Surrogate-model predictions

We ran surrogate r2SCAN+rVV10 on a Mg(0001)/SrSi6N8(110) stack (remark: this method failed a lab check: work of separation) and found that its interfacial work of separation is 2.2 J m-2.

When a TaSe3(10-2)/CrO2(101) stack is calculated with surrogate r2SCAN+rVV10, the interfacial work of separation is 0.76 J m-2.

We ran surrogate r2SCAN+rVV10 on a V3B4(001)/MoB(001) stack and found that its interfacial work of separation is 5.77 J m-2.

When a Cr5B3(101)/CoGe(110) stack is calculated with surrogate r2SCAN+rVV10, the interfacial work of separation is 4.51 J m-2.

When P63/mmc AuSn(10-11) on C2/m BiSe2(10-1) is calculated with surrogate r2SCAN+rVV10 (remark: this method failed a lab check: work of separation), the interfacial work of separation is 1 J m-2.

When Pm-3m ZrIr3(100) on F-43m HfPdSn(100) is calculated with surrogate r2SCAN+rVV10 (remark: this method failed a lab check: work of separation), the interfacial work of separation is 4.17 J m-2.

When a ZrPtGe(100)/BiOI(001) stack is calculated with surrogate r2SCAN+rVV10 (remark: this method failed a lab check: work of separation), the interfacial work of separation is 1.16 J m-2.

When a CoSn2(101)/RbLuSe2(10-14) stack is calculated with surrogate r2SCAN+rVV10 (remark: this method failed a lab check: work of separation), the interfacial work of separation is 0.43 J m-2.

When a CuAl2(110)/CaCd2Sb2(0001) stack is calculated with surrogate r2SCAN+rVV10 (remark: this method failed a lab check: work of separation), the interfacial work of separation is 1.51 J m-2.

When a Nb2Se(001)/SrSn(010) stack is calculated with surrogate r2SCAN+rVV10, the interfacial work of separation is 0.85 J m-2.

When I4/mmm Sr4P2O(001) on Pnma SrCaGe(100) is calculated with surrogate r2SCAN+rVV10, the interfacial work of separation is 1.16 J m-2.

When a NiSi2(110)/Lu(0001) stack is calculated with surrogate r2SCAN+rVV10, the interfacial work of separation is 3.52 J m-2.

When an AlGaN2(100) [wurtzite (11-20)]/tetragonal GeO2(100) stack is calculated with surrogate r2SCAN+rVV10, the interfacial work of separation is 1.04 J m-2.

We ran surrogate r2SCAN+rVV10 on an Au(100)/LiCoO2(10-14) stack (remark: this method failed a lab check: work of separation) and found that its interfacial work of separation is 1.08 J m-2.

When a Pd(001) coating on Al-terminated Ti3AlC2(0001) (312 MAX structure) is calculated with surrogate r2SCAN+rVV10 (remark: this method has passed no lab check, and failed one on pairs that react), the interfacial work of separation is 5.06 J m-2.

When R-3m NaYS2(0001) on P63/mmc ScAl3C3(0001) is calculated with surrogate r2SCAN+rVV10, the interfacial work of separation is 1.93 J m-2.

When a NbB(001)/cubic ZnS(110) stack is calculated with surrogate r2SCAN+rVV10 (remark: this method failed a lab check: work of separation), the interfacial work of separation is 1.73 J m-2.

We ran surrogate r2SCAN+rVV10 on Fm-3m Pd(111) on Pm-3m LuPd(110) and found that its interfacial work of separation is 4.33 J m-2.

When an Ag(100)/SrMg2As2(10-11) stack is calculated with surrogate r2SCAN+rVV10 (remark: this method failed a lab check: work of separation), the interfacial work of separation is 1 J m-2.

When a V2GaC(10-10)/BaMg2P2(10-11) stack is calculated with surrogate r2SCAN+rVV10 (remark: this method failed a lab check: work of separation), the interfacial work of separation is 1.06 J m-2.

When a BaPd(111)/NiSi(111) stack is calculated with surrogate r2SCAN+rVV10, the interfacial work of separation is 2.52 J m-2.

When Pm-3m HoTl(110) on I4/mmm Sr2TiO4(001) is calculated with surrogate r2SCAN+rVV10 (remark: this method failed a lab check: work of separation), the interfacial work of separation is 1.3 J m-2.

When a CrB4(100)/MgF2(101) stack is calculated with surrogate r2SCAN+rVV10 (remark: this method failed a lab check: work of separation), the interfacial work of separation is 1.13 J m-2.

We ran surrogate r2SCAN+rVV10 on Fm-3m Au(100) on Fm-3m Al(111) and found that its interfacial work of separation is 2.78 J m-2.

When a Cr(110) coating on Zr-terminated CaZrO3(010) (orthorhombic perovskite structure) is calculated with surrogate r2SCAN+rVV10 (remark: this method failed a lab check: a work of adhesion's change between two substrates), the interfacial work of separation is 1.91 J m-2.

We ran surrogate r2SCAN+rVV10 on a tetragonal MoO2(101)/Er(10-11) stack and found that its interfacial work of separation is 4.77 J m-2.

When an YPd3(110)/Sc2Te3(001) stack is calculated with surrogate r2SCAN+rVV10 (remark: this method failed a lab check: work of separation), the interfacial work of separation is 1.87 J m-2.

We ran surrogate r2SCAN+rVV10 on C2/m NbSb2(20-1) on P-421c Pd4Se(001) and found that its interfacial work of separation is 2.83 J m-2.

We ran surrogate r2SCAN+rVV10 on a Ta5N6(0001)/VIr3(100) stack and found that its interfacial work of separation is 3.42 J m-2.

We ran surrogate r2SCAN+rVV10 on a RbTmS2(0001)/Mg2Si(111) stack and found that its interfacial work of separation is 0.22 J m-2.

We ran surrogate r2SCAN+rVV10 on a RhF3(01-12)/WS2(0001) stack and found that its interfacial work of separation is 0.37 J m-2.

We ran surrogate r2SCAN+rVV10 on an YSi(001)/RbLaS2(0001) stack (remark: this method failed a lab check: work of separation) and found that its interfacial work of separation is 0.2 J m-2.